Approximate values from a learned model for possibly hypothetical materials.

TlFeF3 in No. 65, at T = 300 K by ML-r2SCAN+U -> isotopically pure lattice thermal conductivity 1.50 W/(m K)
MgCd4O5 in No. 87 by ML-DFT (r2SCAN) -> mean lattice thermal conductivity with one isotope of each element at 300 K by the Boltzmann equation in r2SCAN 5.0 W/(m K)
CaHf(BO3)2 in R-3, at 300 K by ML-DFT (r2SCAN) -> isotopically pure lattice thermal conductivity 7.2 W/(m K)
ZnAl6SiP8 in Imm2, at 300 K by ML-r2SCAN+rVV10 -> isotopically pure lattice thermal conductivity 37 W/(m K)
MnZn4Se5 in No. 119, at T = 300 K by ML-DFT (r2SCAN) -> isotopically pure lattice thermal conductivity 13.4 W/(m K)
Ca3Be3Te2O12 in No. 12 by ML-DFT (r2SCAN) -> mean lattice thermal conductivity with one isotope of each element at 300 K by the Boltzmann equation in r2SCAN 8.8 W/(m K)
Cs4MgGa12Sb6Si4 in No. 8 by ML-DFT (r2SCAN) -> mean lattice thermal conductivity with one isotope of each element at 300 K by the Boltzmann equation in r2SCAN 1.99 W/(m K)
Ca8PbZn7O16 in Cm, temperature: 300 by ML-DFT (r2SCAN) -> mean lattice thermal conductivity with one isotope of each element at 300 K by the Boltzmann equation in r2SCAN 2.94 W/(m K)
CsLu(SeO3)Cl2 in No. 11, temperature: 300 by ML-DFT (r2SCAN) -> mean lattice thermal conductivity with one isotope of each element at 300 K by the Boltzmann equation in r2SCAN 0.65 W/(m K)
MgCd3Se4 in No. 31, temperature: 300 by ML-DFT (r2SCAN) -> mean lattice thermal conductivity with one isotope of each element at 300 K by the Boltzmann equation in r2SCAN 4.1 W/(m K)
SrCoF4 in No. 140, at T = 300 K by ML-DFT (r2SCAN) -> isotopically pure lattice thermal conductivity 2.53 W/(m K)
LiCoO2 in No. 166, at T = 300 K by ML-r2SCAN+U -> isotopically pure lattice thermal conductivity 30.7 W/(m K)